Estimates, from a fitted model

# ML-estimated band gap energy [electronvolts]; ML-estimated Debye temperature [K]; ML-estimated mean atomic volume [Å³]
Al₀.₃₉Sc₀.₆₁N: 2.69 800 10.55
BaNaAs: 1.11 230 30.0
Rb₂B₂S₅: 3.23 190 25.3
CsYS₂: 3.89 270 28.8
Li₂B₃SbS₈: 2.51 260 19.63
Na₂Sn₂Hg₂.₈₂Be₀.₁₈S₈: 2.45 170 25.6
Ca₃Al₃As₅: 1.47 320 23.7
InAl₀.₁Ga₀.₉ZnO₄: 3.44 470 11.70
Ag₃I₀.₂₇SBr₀.₇₃: 1.05 140 22.4
Ba₀.₉Sr₀.₁O₃: 3.58 280 15.69
Yb0.28Tm0.72PO4: 4.55 500 11.81
RbNa₁₂VNi₂O₁₁: 2.16 370 14.53
Ta₂Mg₃Se₈: 1.14 220 22.9
Ba2Sc0.8Cr0.2NbO6: 2.72 500 13.74
CsZr₀.₃W₁.₇O₆: 3.45 280 15.85
Fe0.85Cr0.15SbO4: 2.39 560 11.02
Sr₃BiO: 0.92 240 27.7
C₄H₁₉Rb₁₉Hg₇N₄Se₁₉: 2.06 140 24.2
CdBiIO2: 2.57 180 21.0
ScSn₂AsSe₅: 1.00 200 25.6
Cs0.82Tl1.18SnI6 (Fm-3m): 1.54 96 42.9
Ba₃CaZrMoO₉: 2.79 430 14.86
Ba4InCu0.2Ag0.8Se6: 2.15 200 30.2
YHoS₃: 2.38 300 22.5